Pd3Ga2Bi [Cmmm] | ML-r2SCAN | density of electronic states at εF: 0.336 per eV per atom
Mg-Zn-Sn-Rh compound Mg2ZnSn2Rh3 [Cmmm] | ML-r2SCAN | cohesion energy: 3.91 eV atom⁻¹